4H-SiC covered by amorphous ScLuO3 by ML-r2SCAN with hybrid band edges (remark: a learned potential made the glass; this method failed a lab check) => electron tunneling barrier 0.4 eV
Cd(0001) on MgAl2O4(001) by ML-r2SCAN+rVV10 (remark: this method failed a lab check) => ideal work of separation (W_sep) 0.5 J/m2
melt-quenched amorphous (Y2O3)0.515(TiO2)0.485 by ML-HSE06 hybrid DFT (remark: a learned potential made the glass) => predicted energy gap including band tails 4.5 eV
amorphous Ca83Zr17 by ML-r2SCAN meta-GGA (remark: a learned potential made the glass) => mass density (ρ) 2.1 g/cm3